Calculated results with some random noise added

Q: What does approximate DFT-HSE06 give for a vacancy–Sr defect pair (V_O–Sr_Hf) in monoclinic hafnium zirconium oxide (HfZrO4) (No. 7) (an ordered alloy)?
A: The binding energy (positive if they attract) (Sr_Hf(-2) + v_O(+1) → Sr_Hf–v_O(-1)) is 1.58 eV.

Task: estimate the approximate DFT-HSE06 result for a Li–Al defect pair (Li_Zn–Al_Zn) in zinc-blende ZnSe (No. 216).
Answer: binding energy (positive if they attract) (Al_Zn(+1) + Li_Zn(-1) → Al_Zn–Li_Zn(0)) 0.81 eV